| crystal | space group | case | method | remark | acceptor level (0/1-) above Ev [eV] |
|---|---|---|---|---|---|
| CdTeSe | P213 | palladium at the tellurium position | ML-HSE06 hybrid DFT | further charges may be stable | 0.57 |